All results below come from a machine-learned surrogate that estimates what the named method would give; none is a calculation or measurement. Some random noise has been added.

Note that the ML-estimated HSE binding energy (positive if they attract) (between neutral defects) for a pair made of a Pt interstitial defect and a Pt interstitial defect in disilicon dinitride oxide (Cmc2_1) is 2.1 eV.
For the phosphorus–zirconium complex (P_Se–Zr_i) in cubic ZnSe, ML-estimated HSE gives the pairing energy (positive = bound) for neutral defects as 2.91 eV.
We report the ML-estimated HSE pairing energy for neutral pair from neutral constituents (energy cost of separating the pair) for a pair made of interstitial B and a P-for-Y substitution in cubic Y2O3 as about 3.8 eV.
For reference, the ML-estimated HSE pairing energy (neutral pair from neutral constituents, positive if bound) for C on As's site next to S on As's site in zinc-blende AlAs (F-43m) is 1.8 eV.
The ML-estimated HSE result for the binding energy (neutral defects, > 0 is attractive) of Ta(Cu)-F(i) in Cu2O (No. 224) is about 2.7 eV.
ML-estimated HSE pairing energy (energy released on pairing) for neutral defects for a C<sub>O</sub>-In<sub>Si</sub> pair in sinoite (Si<sub>2</sub>N<sub>2</sub>O): 1.19 eV.
Within ML-estimated HSE, the binding energy of the complex for neutral defects (energy released on pairing) for a nearest-neighbor Co_{Ga}–P_{O} pair in monoclinic gallium oxide comes to -0.01 eV.
Modelling a nearest-neighbor Cl_i–Nb_i pair in α-quartz GeO2 (P3_121) with ML-estimated HSE, one finds that the E_bind (positive if bound) for neutral defects is 5.23 eV.
Within the ML-estimated HSE approximation, the binding energy (positive if they attract) (between neutral defects) for an interstitial Mn atom next to Br at the O position in rhombohedral lanthanum aluminium oxide takes the value -0.1 eV.
System: Pd on Mo's site next to Si on Mo's site in 2H-MoS2 (P63/mmc); functional: ML-estimated HSE; binding energy (positive if they attract) (between neutral defects): 0.96 eV.
For the E_bind (neutral pair from neutral constituents, energy cost of separating the pair) for a complex of P at the O position and the Ru interstitial in monoclinic zirconia (P2_1/c, No. 14), the ML-estimated HSE value is 3.7 eV.
For an Au–Sb defect pair (Au$_{i}$–Sb$_{Ce}$) in ceria (CeO$_{2}$) (Fm$\bar{3}$m), ML-estimated HSE gives the pairing energy for neutral pair from neutral constituents (positive if bound) as 3.4 eV.
[ML-estimated HSE] The complex binding energy (energy released on pairing) for neutral defects for the Br–H complex (Br_N–Hᵢ) in h-BN (No. 194) is about 2.9 eV.
Q: What is the ML-estimated HSE binding energy for neutral defects (positive means attraction) for Ag on Y's site next to interstitial vanadium in cubic Y2O3 (Ia-3)? A: 7.0 eV.
